- crystalline VWC2 deposited on a-HfO2: ML-r2SCAN (remark: a learned potential made the glass; this method failed a lab check) effective work function 4.39 eV
- LiAgPuS3 (space group P21/m), Sr on Ag's site: ML-HSE06 (remark: further charges may be stable) transition level above valence band (+1/0) 1.02 eV
- amorphous Al59Si41 oxynitride with 18% N: ML-HSE06 (remark: a learned potential made the glass) predicted gap with tail states 4.56 eV
- Ag2SO3 (space group #14), Sn(O): ML-r2SCAN with HSE06 band edges (remark: further charges may be stable) transition level above valence band (+1/0) 1.26 eV
- Bi(0001) covered by Ba2In2O5(100): ML-r2SCAN+rVV10 (remark: this method failed a lab check) work of separation 1.35 J/m²
- cubic C(111) covered by TiAl3(001): ML-r2SCAN+rVV10 (remark: this method failed a lab check) work of separation 6.12 J/m²
- Cu7Te6 (space group C2/m): ML-r2SCAN shear modulus 15.6 GPa
- Ag2VO2(PO4) (space group #12): ML-GW (G0W0@r2SCAN) predicted band gap 3.56 eV
- LaHo2CdInPd2 (space group #194), paired Cd-on-Pd and Pd-on-Cd antisites, charge: 0: ML-r2SCAN energy to exchange two nearby atoms 0.59 eV
- Zr2Ni in contact with AlGaAs2(110): ML-r2SCAN interface energy -0.21 J/m²
- a-Ga0.9Y0.1O0.91N0.39/4H-SiC insulator-semiconductor interface: ML-r2SCAN with hybrid band edges (remark: a learned potential made the glass; this method failed a lab check) electron barrier -1.08 eV
- P2Se3(010) surface (space group #14): ML-r2SCAN+rVV10 ionization energy 5.62 eV
- Cu(Br) alloy at 550 K: ML-r2SCAN free energy of segregation to grain boundaries -1.14 eV
- ZnMnSeS (space group #160), Vac(Mn)×, Mn-rich limit: ML-r2SCAN+rVV10 defect formation energy 3.62 eV
- PbZn18Hg17S36 (space group #5): ML-r2SCAN shear modulus 21.3 GPa
- hexagonal CdS(10-10) covered by CaTiO3(010): ML-r2SCAN+rVV10 (remark: this method failed a lab check) work of separation 0.73 J/m²
- K in Co at 600 K: ML-r2SCAN free energy of segregation to grain boundaries -1.88 eV
- Li2MoTe3 (space group #7), S(Li): ML-r2SCAN with HSE06 band edges (remark: further charges may be stable) transition level above valence band (+1/0) 0.44 eV
- Zn0.5Cd0.5Se/Hg0.125Mg0.875Se on InP(110): ML-HSE06 with spin–orbit coupling (remark: this method failed a lab check) hole barrier from the first layer into the second 0.51 eV
- Ta(110) on BeAl2O4(100) (olivine structure): ML-r2SCAN+rVV10 with HSE06 band edges electron barrier 4.34 eV
- Ba6Al5N (space group #167): ML-r2SCAN phonon-limited resistivity at 300 K 201 μΩ cm
- Hf2ZrGe2C2 (space group #164): ML-r2SCAN shear modulus 93 GPa
- melt-quenched amorphous AlZrBaHfOx (Al:Zr:Ba:Hf = 41:35:13:11): ML-r2SCAN with HSE06's shift (remark: a learned potential made the glass; this method failed a lab check) predicted Tauc gap 5.46 eV
- MgZn3Te4 (space group #121), Gd(Zn): ML-r2SCAN with HSE06 band edges (remark: further charges may be stable; 4f levels left out) transition level above valence band (+1/0) 2.28 eV